ScRh3/cadmium sulfide (000-1) contact
functional: ML-r2SCAN meta-GGA
interface energy: -0.43 J/m²

TiNi3/Ga2AsSb(001) contact
functional: ML-r2SCAN meta-GGA
interface energy: 1.09 J/m²